# Machine-learning estimates for materials that may not exist

formula & space group & system & functional & remark & result \\
\hline
VRu₂ & P3̄m1, No. 164 & (011̄1) slab & ML-r²SCAN+rVV10 & - & surface energy 2.95 J m-2 \\
Ca₂MgSe₃Al₄ & P4̄m2, No. 115 & - & ML-r2SCAN & - & shear modulus 25.3 GPa \\
melt-quenched amorphous Sn–Sb–Te–S (12 at.% Sn, 5 at.% Sb, 55 at.% Te and 28 at.% S) & - & - & ML-r²SCAN with HSE06's shift & a learned potential made the glass; this method failed a lab check & predicted Tauc gap energy ET 0.53 eV \\
CeLiKO₃ & Cmcm, No. 63 & - & ML-r2SCAN & - & CBM effective mass 39 m0 \\
Sn(100) on LaInO3(001) (orthorhombic perovskite structure) & - & - & ML-r²SCAN+rVV10 with HSE06 band edges & - & n-type barrier height 1.35 eV \\
Si₁₆O₃₁ & C2, No. 5 & O interstitial, optimal growth conditions for forming the defect & ML-r²SCAN with HSE06 band edges & further charges may be stable & midgap formation energy 1.74 eV \\
P-3m1 TiSe2(0001) on Cmcm MgTi2O5(001) & - & - & ML-r²SCAN+rVV10 with HSE06 band edges & this method failed a lab check & n-type barrier height 3.19 eV \\
melt-quenched amorphous silicon barium zirconium oxynitride (Si₀.₅₁Ba₀.₂₈Zr₀.₂₁O₀.₇₀₅N₀.₆₇₇) & - & - & ML-r²SCAN+rVV10 & a learned potential made the glass & density ρ 4.32 g/cm3 \\
Sn₆CdSrP₈O₃₂ & P3m1, No. 156 & - & ML-r2SCAN & - & predicted band gap Eg 3.36 eV \\
Pt₂Zn₂CaGe₂ & P3̄m1, No. 164 & - & ML-r2SCAN & - & bulk resistivity at room temperature 20.0 uOhm cm \\
Hf₃S & P6₃22, No. 182 & (112̄0) slab & ML-r2SCAN & - & work function 3.59 eV \\
AlPa₄B₃O₁₆ & P2₁2₁2₁, No. 19 & - & ML-r2SCAN & - & bulk modulus B0 178 GPa \\
interface between RuAl and Si(001) & - & - & ML-r²SCAN with HSE06 band edges & this method failed a lab check & n-type barrier height 0.63 eV \\
Mo₂Al₃Bi₃S₁₃ & P312, No. 149 & (0001) slab & ML-r²SCAN+rVV10 & - & valence band maximum below the vacuum level 5.03 eV \\
PtSr₂SbO₆ & C2/m, No. 12 & - & ML-r2SCAN & without LO-TO splitting & ω_max(Γ) 739 cm⁻¹ \\
Hf₂CuK₂Cs₄O₈ & P4₂/mnm, No. 136 & temperature: 300 K & ML-r2SCAN & - & monoisotopic lattice thermal conductivity 0.90 W/m-K \\
Pm3̄m ScPt₃(100) on top of P6₃mc GaN(112̄0) & - & - & ML-r²SCAN+rVV10 with HSE06 band edges & this method failed a lab check & n-type barrier height 1.34 eV \\
Ga₄Ti₁₂Y₆N₉ & C2/m, No. 12 & (001) slab & ML-PBEsol & - & work function 3.13 eV \\
In₀.₆₈₇₅Ga₀.₃₁₂₅As/AlAs₀.₄₃₇₅Sb₀.₅₆₂₅ on a (001) InP substrate & - & - & ML-HSE06 with spin–orbit coupling & this method failed a lab check & valence-band offset (first layer minus the second layer) 0.00 eV \\
melt-quenched amorphous Sb–Se–S (28 at.% Sb, 46 at.% Se and 26 at.% S) & - & - & ML-r²SCAN+rVV10 & a learned potential made the glass & density ρ 4.51 g/cm3 \\
P2₁2₁2 As₂SO₆(001)/P6₃mc AlN(112̄0) stack & - & - & ML-r²SCAN+rVV10 with HSE06 band edges & - & valence-band offset (film minus the substrate) -0.93 eV \\
KNb0.5Sb0.5O3/BaTiO3 on Ba0.5Pb0.5SnO3(001) & - & - & an ML model of a dielectric-dependent hybrid with spin–orbit coupling & this method failed a lab check & valence-band offset (first layer minus the second layer) -0.42 eV \\
melt-quenched amorphous AlHfOx (Al:Hf = 87:13) & - & - & ML-r²SCAN+rVV10 & a learned potential made the glass & formation energy per atom -3.30 eV/atom \\
Bi₂Be₃P₄ & P3̄m1, No. 164 & - & ML-r²SCAN+rVV10 & - & shear modulus 30.3 GPa \\